Surrogate-model predictions

ML-predicted DFT-HSE06 predicts that a complex of a nickel-on-silicon substitution and a carbon vacancy in zinc-blende carborundum (remark: shallow levels aren't counted) has an ε(−/0) − E_v of 2.16 eV.
estimated DFT-HSE06 gives a complex of an aluminum-on-hafnium substitution and nitrogen at an interstitial site in monoclinic hafnium dioxide an E_b for (Al_Hf-N_i) (q = +2) from Al_Hf (q = -1) + N_i (q = +3) (positive if bound) of 2.76 eV.